{"formula": "amorphous Be1O0.61N0.26 on monolayer MoS2", "xc": "ML-r²SCAN with hybrid band edges", "remark": "a learned potential made the glass; this method failed a lab check", "electron barrier [eV]": 3.56}